Properties predicted by machine learning

A single silver impurity atom in Cr [Im-3m, cubic] was studied in ML-DFT-r2SCAN, where its dissolution energy from the elemental solute equals 1.91 eV.

Within ML-r²SCAN+rVV10 with HSE06 band edges, Pd (110)/single-layer PtSe2 (remark: this method failed a lab check) is found to have an n-type barrier height of 1.11 eV.

Within ML-r²SCAN on a learned potential's paths, copper vacancy (V_Cu) diffusion in Cu2GeO5 [Pnma, orthorhombic] (ion charge: 2, path: the easiest) is found to have a migration barrier of 1.46 eV.

the a-SiO2/a-HfO2 interface with TeO_x interlayer was studied in ML-DFT-r2SCAN (remark: a learned potential made the glass; this method failed a lab check; the HfO2 is largely crystalline), where its ΔVt equals -0.913 V.

Within ML-r²SCAN+rVV10, CuSe4Tl2V [C2/c, monoclinic] is found to have an effective mass (holes) of 1.22 m0.

Within an ML model of the study of adsorption in HSE06 (starting from r²SCAN's structures), the (001) surface of Rb2AgVSe4 [Fddd] is found to have an OH adsorption energy (HSE06) of 1.33 eV.

Within ML-DFT-r2SCAN, the CdS (0001)/TaRu interface is found to have a specific interface energy γ_i of 0.21 J/m2.

HfSi2 (021) on GaSe (0001) (P63/mmc) was studied in ML-r²SCAN+rVV10 (remark: this method failed a lab check), where its work of separation (WoS) equals 0.25 J/m2.

The (0001) surface of Al8Co [P-3m1, trigonal] was studied in ML-DFT-r2SCAN, where its surface energy per unit area equals 0.91 J/m2.

C4H12Re2OsO4 [Pc, monoclinic] was studied in ML-r²SCAN+rVV10, where its B_0 equals 25.5 GPa.

Within ML-DFT-r2SCAN, the (010) surface of BClF4Sn [Ama2, orthorhombic] is found to have an ionization potential (IP) of 7.80 eV.

The (10-14) surface of Al3MoO6 [R-3] was studied in ML-r²SCAN+U, where its surface energy per unit area equals 1.78 J/m2.